Estimates for ideal, clean interfaces

RbLuO2(0001)/Ba3V2O8(0001) stack / surrogate r²SCAN+rVV10 / work of separation 0.69 J/m²
PtTe2(0001)/hexagonal YSi2(10-10) stack / surrogate r²SCAN+rVV10 / work of separation 0.54 J/m²
Pt2Te3(0001)/NiS(02-21) stack / surrogate r²SCAN+rVV10 / work of separation 0.63 J/m²
scheelite-type CaMoO4(001) with a Ce(111) overlayer / surrogate r²SCAN+rVV10 (remark: this method failed a lab check: a work of adhesion's change between two substrates) / work of separation 2.2 J/m²
YCuS2(100)/BaO2(001) stack / surrogate r²SCAN+rVV10 / work of separation 0.61 J/m²
Fm-3m CoSi2(111) on Pm-3m AuZn(111) / surrogate r²SCAN+rVV10 / work of separation 2.2 J/m²
Ta2Si(211)/Al(100) stack / surrogate r²SCAN+rVV10 / work of separation 3.38 J/m²
fluorite-type CaF2(110) with an Al3Sc(111) overlayer / surrogate r²SCAN+rVV10 (remark: this method failed a lab check: a work of adhesion's change between two substrates) / work of separation 0.58 J/m²
TaO2(110)/LiCoO2(10-14) stack / surrogate r²SCAN+rVV10 (remark: this method failed a lab check: work of separation) / work of separation 1.35 J/m²
orthorhombic perovskite-type LaGaO3(120) with a Pd(111) overlayer / surrogate r²SCAN+rVV10 (remark: this method failed a lab check: a work of adhesion's change between two substrates) / work of separation 1.47 J/m²
KBr(100)/hexagonal MoTe2(0001) stack / surrogate r²SCAN+rVV10 / work of separation 0.23 J/m²
Li2S(110)/ZnGa2O4(110) stack / surrogate r²SCAN+rVV10 / work of separation 1.28 J/m²
P6/mmm ScB2(11-20) on P-3m1 CaI2(0001) / surrogate r²SCAN+rVV10 (remark: this method failed a lab check: work of separation) / work of separation 0.31 J/m²
B6P(10-11)/CdSnAs2(110) stack / surrogate r²SCAN+rVV10 / work of separation 2.47 J/m²
Cu(110)/ScPt3(100) stack / surrogate r²SCAN+rVV10 / work of separation 3.46 J/m²
PbS(100)/BaNiO3(11-20) stack / surrogate r²SCAN+rVV10 / work of separation 0.77 J/m²